Estimated by a model fitted to DFT

Mn2Au (001) deposited on PrSF (001)
functional: ML-predicted r2SCAN+rVV10
remark: this method failed a lab check: work of separation
work of separation per unit area: 1.43 J m-2

HoTl (111) deposited on WB (001)
functional: ML-predicted r2SCAN+rVV10
work of separation per unit area: 2.75 J m-2

AlInAs2 (100) [zincblende (110)] deposited on RuIn3 (101)
functional: ML-predicted r2SCAN+rVV10
work of separation per unit area: 1.52 J m-2

HoTe (100) deposited on TlInTe2 (110)
functional: ML-predicted r2SCAN+rVV10
remark: this method failed a lab check: work of separation
work of separation per unit area: 0.71 J m-2

P-3m1 PtS2(0001) on P-3m1 MgCl2(0001)
functional: ML-predicted r2SCAN+rVV10
work of separation per unit area: 0.25 J m-2

LaOF (001) deposited on Sr2Nb2O7 (010)
functional: ML-predicted r2SCAN+rVV10
work of separation per unit area: 0.91 J m-2

Ir(111) on N-ended TaN(11−21) (ε-TaN structure)
functional: ML-predicted r2SCAN+rVV10
remark: this method has passed no lab check, and failed one on pairs that react
interface separation energy: 3.25 J m-2

LaTe (100) deposited on monoclinic Al2O3 (100)
functional: ML-predicted r2SCAN+rVV10
remark: this method failed a lab check: work of separation
work of separation per unit area: 0.43 J m-2

ZrS (001) deposited on TiW (100) [bcc (100)]
functional: ML-predicted r2SCAN+rVV10
work of separation per unit area: 2.28 J m-2

Pt2Ge (11-21) deposited on PtF4 (100)
functional: ML-predicted r2SCAN+rVV10
remark: this method failed a lab check: work of separation
work of separation per unit area: 1.36 J m-2

Pm-3m LuPd(111) on Fm-3m ThGe(100)
functional: ML-predicted r2SCAN+rVV10
work of separation per unit area: 2.16 J m-2

GaAs (100) deposited on ZnGa2Se4 (100)
functional: ML-predicted r2SCAN+rVV10
work of separation per unit area: 1.01 J m-2

Th (111) deposited on Sr2PdO3 (001)
functional: ML-predicted r2SCAN+rVV10
remark: this method failed a lab check: work of separation
work of separation per unit area: 1.55 J m-2

VNi3 (101) deposited on Sr3P4 (110)
functional: ML-predicted r2SCAN+rVV10
remark: this method failed a lab check: work of separation
work of separation per unit area: 2.65 J m-2

NiAl (110) deposited on Pt2Si3 (0001)
functional: ML-predicted r2SCAN+rVV10
work of separation per unit area: 2.69 J m-2

MoB2 (10-11) deposited on TiS2 (0001)
functional: ML-predicted r2SCAN+rVV10
remark: this method failed a lab check: work of separation
work of separation per unit area: 2.03 J m-2